Output of a DFT surrogate for materials that may not exist (not first-principles results).

Calculations on Sn(100)/single-layer BiOCl with ML-r2SCAN+rVV10 yield a rigid work of separation of 0.27 J/m^2. With ML-r2SCAN+rVV10 with HSE06 band edges, we obtain for I4/mmm In(101) on R-3 CaPtF6(01-12) (remark: this method failed a lab check) a Schottky barrier height for electrons of 1.02 eV. Calculations on lanthanum fluoride molybdate (LaMoO₄F) [C2/m, monoclinic] with ML-HSE06 hybrid DFT yield an optical permittivity ε_opt of 2.83. Calculations on Pd(111) on SrO-ended SrTiO3(001) (cubic perovskite structure) with ML-r2SCAN+rVV10 with HSE06 band edges yield a Schottky barrier height for electrons of 1.75 eV.